Estimates, from a fitted model

Columns: ML-estimated linear coefficient of thermal expansion [×10⁻⁶ K⁻¹]; ML-estimated volume per atom [Å³]; ML-estimated highest zone-center phonon frequency [meV]; ML-estimated melting temperature [K]
K3VSi3P11H11, 21.2 17.39 219 726
Rb2Ge2O5, 16.2 17.78 113 1174
Yb0.09Sc0.91BO3 [R-3c], 3.9 10.33 164 1941
ScGa2.85Zn0.15, 17.9 17.35 32.6 1145
samarium digermanate, 6.7 13.20 107 1765
Ge6Sb, 8.5 23.5 33.8 716
CsCeCaSe3, 16.9 33.4 28.3 1643
MnAl2Cr2, 13.0 13.41 45.1 1605